TiGa$_3$Ni$_5$SnPt$_9$ [Pnma, orthorhombic] | ML-r²SCAN | universal anisotropic index: 0.3
Cu7Se [Fm-3m] | ML-HSE06 | magnetic moment: 0.00 μB per atom